Properties predicted by machine learning (not simulated directly).

We ran ML-r2SCAN on HfSiO4 with a Mn3Ba overlayer (remark: a learned potential made the glass; this method failed a lab check) and found that its eWF is 3.62 eV.
When In0.6875Ga0.3125As0.1875P0.8125/Al0.4375Ga0.5625As on Si0.5Ge0.5(001) is calculated with ML-HSE06 with spin–orbit coupling (remark: this method failed a lab check), the valence-band offset (In0.6875Ga0.3125As0.1875P0.8125 minus Al0.4375Ga0.5625As) is -0.01 eV.
We ran ML-r²SCAN+rVV10 on amorphous Si45Ge13Te42 (remark: a learned potential made the glass) and found that its energy of formation ΔEf is 0.09 eV atom⁻¹.
We ran ML-r²SCAN+rVV10 on 1L-phosphorene supported on Re(0001) and found that its unrelaxed work of adhesion is 3.81 J m⁻².